# Machine-learning estimates for materials that may not exist (not simulated directly)

When a Sb-on-S antisite defect in SbAs5S40 (space group I-43m) (in the growth that favours it most) is calculated with ML-r2SCAN+rVV10 with HSE06 band edges (remark: further charges may be stable), the formation energy with Fermi level in mid gap is 1.82 eV.

When a Mg-on-Si antisite defect in MgCu2SiS4 (space group Pmn2_1) (in the growth that favours it most) is calculated with ML-r2SCAN with HSE06 band edges (remark: further charges may be stable), the formation energy with Fermi level in mid gap is 1.17 eV.

When a Zn interstitial in Al2SrO4 (space group P6_3) is calculated with an ML model of the study of a defect (r2SCAN, against HSE06's band edges) (remark: further charges may be stable), the defect's formation energy in mid-gap, under the growth that favours it is 0.38 eV.

We ran ML-r2SCAN+rVV10 with HSE06 band edges on a Ta-for-vanadium substitution in AgVO3·H2O (space group Pnma) (in the growth that favours it most) (remark: further charges may be stable) and found that its formation energy with Fermi level in mid gap is 1.09 eV.

We ran ML-r2SCAN+rVV10 with HSE06 band edges on a Be-on-Mg antisite defect in Be2MgTe3 (space group Cmc2_1) (in the growth that favours it most) (remark: further charges may be stable) and found that its formation energy with Fermi level in mid gap is 0.08 eV.

We ran ML-r2SCAN with HSE06 band edges on an O-on-F antisite defect in VLiO2F2 (space group P2_1) (in the growth that favours it most) (remark: further charges may be stable) and found that its formation energy with Fermi level in mid gap is 1.51 eV.

We ran ML-r2SCAN+rVV10 with HSE06 band edges on a N-for-Te substitution in Cd6Mg3Te3Se4O2 (space group Cmc2_1) (in the growth that favours it most) (remark: further charges may be stable) and found that its formation energy with Fermi level in mid gap is 2.89 eV.

When an Al-for-Si substitution in Zn2SiO4 phase II is calculated with an ML model of the study of a defect (r2SCAN, against HSE06's band edges) (remark: further charges may be stable), the defect's formation energy in mid-gap, under the growth that favours it is 1.48 eV.

When a Si-for-B substitution in BP (space group F-43m) is calculated with an ML model of the study of a defect (r2SCAN, against HSE06's band edges) (remark: further charges may be stable), the defect's formation energy in mid-gap, under the growth that favours it is 1.37 eV.

When the Ga vacancy in Ga3Al2Se5 (space group P6_3) (in the growth that favours it most) is calculated with ML-r2SCAN+rVV10 with HSE06 band edges (remark: further charges may be stable), the formation energy with Fermi level in mid gap is 0.87 eV.

We ran ML-r2SCAN with HSE06 band edges on O vacancy in AlHfVO6 (space group P2/c) (in the growth that favours it most) (remark: further charges may be stable) and found that its formation energy with Fermi level in mid gap is -0.40 eV.

We ran ML-r2SCAN+rVV10 with HSE06 band edges on a Li interstitial in ZnMgTeSe (space group R3m) (in the growth that favours it most) (remark: further charges may be stable) and found that its formation energy with Fermi level in mid gap is 0.52 eV.

When the Li vacancy in CrY2Li3Se6 (space group C2) (in the growth that favours it most) is calculated with ML-r2SCAN with HSE06 band edges (remark: further charges may be stable), the formation energy with Fermi level in mid gap is 0.19 eV.

We ran an ML model of the study of a defect (r2SCAN, against HSE06's band edges) on a H interstitial in Hf2GeZrO8 (space group I-4) (remark: further charges may be stable) and found that its defect's formation energy in mid-gap, under the growth that favours it is 1.25 eV.

We ran ML-r2SCAN with HSE06 band edges on a N-for-O substitution in CsSmC2O6 (space group C2/c) (in the growth that favours it most) (remark: further charges may be stable) and found that its formation energy with Fermi level in mid gap is 2.47 eV.

We ran ML-r2SCAN with HSE06 band edges on an O-for-S substitution in HgMg5S6 (space group C2/m) (in the growth that favours it most) (remark: further charges may be stable) and found that its formation energy with Fermi level in mid gap is 1.50 eV.

When a Te-for-Se substitution in InAgP2Se6 (space group P-31c) (in the growth that favours it most) is calculated with ML-r2SCAN+rVV10 with HSE06 band edges (remark: further charges may be stable), the formation energy with Fermi level in mid gap is 0.18 eV.

When a Se-on-Cd antisite defect in CdMgSe2 (space group Pmn2_1) (in the growth that favours it most) is calculated with ML-r2SCAN+rVV10 with HSE06 band edges (remark: further charges may be stable), the formation energy with Fermi level in mid gap is 1.61 eV.

When an Y-for-O substitution in Pt3CaO6 (space group Cmmm) (in the growth that favours it most) is calculated with ML-r2SCAN with HSE06 band edges (remark: further charges may be stable), the formation energy with Fermi level in mid gap is 5.75 eV.

When a Co-for-Hf substitution in HfSeS (space group P-3m1) is calculated with an ML model of the study of a defect (r2SCAN+rVV10, against HSE06's band edges) (remark: further charges may be stable), the defect's formation energy in mid-gap, under the growth that favours it is 1.47 eV.

When a Br-for-O substitution in ZrSr2O4 (space group I4/mmm) (in the growth that favours it most) is calculated with ML-r2SCAN with HSE06 band edges (remark: further charges may be stable), the formation energy with Fermi level in mid gap is 0.13 eV.

When a Fe-for-Ta substitution in TaGaSrO5 (space group C2/c) (in the growth that favours it most) is calculated with ML-r2SCAN with HSE06 band edges (remark: further charges may be stable), the formation energy with Fermi level in mid gap is 1.15 eV.

When interstitial Cd in ZnCd3Se4 (space group P-4m2) (in the growth that favours it most) is calculated with ML-r2SCAN+rVV10 with HSE06 band edges (remark: further charges may be stable), the formation energy with Fermi level in mid gap is 0.86 eV.

When an Ag interstitial in HfSr2SiO6 (space group Fm-3m) is calculated with an ML model of the study of a defect (r2SCAN, against HSE06's band edges) (remark: further charges may be stable), the defect's formation energy in mid-gap, under the growth that favours it is 7.59 eV.

When O on Ta's site in Li2TaO3 (space group Pmc21) (in the growth that favours it most) is calculated with ML-r2SCAN with HSE06 band edges (remark: further charges may be stable), the formation energy with Fermi level in mid gap is 2.60 eV.

We ran ML-r2SCAN with HSE06 band edges on an In-on-Ga antisite defect in In3GaAs4 (space group P-43m) (in the growth that favours it most) (remark: further charges may be stable) and found that its formation energy with Fermi level in mid gap is -0.06 eV.

When the Nd vacancy in MoNdO4I (space group P-1) (in the growth that favours it most) is calculated with ML-r2SCAN with HSE06 band edges (remark: further charges may be stable), the formation energy with Fermi level in mid gap is 3.61 eV.

We ran ML-r2SCAN with HSE06 band edges on a F-for-Se substitution in NbMg3Se2S2 (space group Cmm2) (in the growth that favours it most) (remark: further charges may be stable) and found that its formation energy with Fermi level in mid gap is 1.51 eV.

When the Se vacancy in GaMgSbSe (space group R3m) (in the growth that favours it most) is calculated with ML-r2SCAN+rVV10 with HSE06 band edges (remark: further charges may be stable), the formation energy with Fermi level in mid gap is 2.01 eV.

We ran ML-r2SCAN+rVV10 with HSE06 band edges on the Se vacancy in Cd2Ca2SSe3 (space group C2) (in the growth that favours it most) (remark: further charges may be stable) and found that its formation energy with Fermi level in mid gap is 1.73 eV.

We ran ML-r2SCAN with HSE06 band edges on interstitial F in Sr2InTaO6 (space group Fm-3m) (in the growth that favours it most) (remark: further charges may be stable) and found that its formation energy with Fermi level in mid gap is 1.38 eV.

When a Li-for-Zn substitution in ZnSe (space group P6_3mc) (in the growth that favours it most) is calculated with ML-r2SCAN with HSE06 band edges (remark: further charges may be stable), the formation energy with Fermi level in mid gap is -0.11 eV.